Surrogate-model predictions

According to ML-predicted r²SCAN+rVV10, RuAl(110) on PbF2(110) (fluorite structure) (remark: this method failed a lab check: a work of adhesion's change between two substrates) has an interfacial work of separation of 0.8 J m-2.
At the ML-predicted r²SCAN+rVV10 level, cubic SrO(100)/triclinic HfZrO4(001) [baddeleyite (001)] shows an interfacial work of separation of 1.6 J m-2.
According to ML-predicted r²SCAN+rVV10, a Sn(100)/Ta-terminated Ta2AlC(0001) (211 MAX type) stack (remark: this method has passed no lab check, and failed one on pairs that react) has an interfacial work of separation of 3.2 J m-2.
According to ML-predicted r²SCAN+rVV10, trigonal Sc2C(0001)/orthorhombic LaAsTe(001) (remark: this method failed a lab check: work of separation) has an interfacial work of separation of 1.7 J m-2.
At the ML-predicted r²SCAN+rVV10 level, trigonal ZrS2(0001)/orthorhombic Ba3P4(010) shows an interfacial work of separation of 0.7 J m-2.
According to ML-predicted r²SCAN+rVV10, tetragonal TaRu(101)/rhombohedral KLaTe2(11-20) (remark: this method failed a lab check: work of separation) has an interfacial work of separation of 1.3 J m-2.
At the ML-predicted r²SCAN+rVV10 level, monoclinic Ni3Sn4(001)/cubic YPt3(100) shows an interfacial work of separation of 3.9 J m-2.
According to ML-predicted r²SCAN+rVV10, monoclinic NdS2(010)/tetragonal Sr3Ti2O7(001) has an interfacial work of separation of 0.8 J m-2.
At the ML-predicted r²SCAN+rVV10 level, tetragonal SrGa4(112)/cubic YNiSb(110) (remark: this method failed a lab check: work of separation) shows an interfacial work of separation of 1.6 J m-2.
At the ML-predicted r²SCAN+rVV10 level, cubic CoSi(100)/cubic AcH2(111) shows an interfacial work of separation of 2 J m-2.
At the ML-predicted r²SCAN+rVV10 level, cubic TiW(110) [bcc (110)]/cubic CoAl(110) shows an interfacial work of separation of 4.8 J m-2.
According to ML-predicted r²SCAN+rVV10, monoclinic CoGe(001)/cubic GeTe(100) (remark: this method failed a lab check: work of separation) has an interfacial work of separation of 2.2 J m-2.